Estimated by a model fitted to DFT

Crystal  Functional  Remark  Interfacial work of separation [J/m^2]
Tl(0001) on NiSi2(110) (fluorite structure)  ML-predicted r²SCAN+rVV10  this method has passed no lab check, and failed one on pairs that react  1.22
Fe(110)/RhSi(001)  ML-predicted r²SCAN+rVV10  this method has passed no lab check, and failed one on pairs that react  3.73
cubic ZrRh₃(110) on cubic ScPt₃(111)  ML-predicted r²SCAN+rVV10  -  3.77
C11b TaNi₂(001) on tetragonal Pt₂Si(100)  ML-predicted r²SCAN+rVV10  -  3.87
tetragonal SrNb₄O₆(001) on tetragonal AlInP₂(001) [zincblende (100)]  ML-predicted r²SCAN+rVV10  this method failed a lab check: work of separation  1.32
Cu(001) on Ga2O3(010) (β-gallia structure)  ML-predicted r²SCAN+rVV10  this method failed a lab check: a work of adhesion's change between two substrates  1.77
R-3c LaCuO3(01-12) on Pm-3m HoTl(110)  ML-predicted r²SCAN+rVV10  -  5.66
Pm-3m FeNi3(100) on Fm-3m NbC(100)  ML-predicted r²SCAN+rVV10  -  3.45
body-centered cubic Li(100) on cubic FeNi₃(100)  ML-predicted r²SCAN+rVV10  -  2.68
tetragonal AlGaAs₂(112) [zincblende (110)] on cubic Cu₃TaSe₄(110)  ML-predicted r²SCAN+rVV10  -  0.84
face-centered cubic Pd(111) on fluorite-type PtIn₂(111)  ML-predicted r²SCAN+rVV10  -  2.72
C11b TaNi₂(001) on hexagonal SrAgP(0001)  ML-predicted r²SCAN+rVV10  this method failed a lab check: work of separation  2.71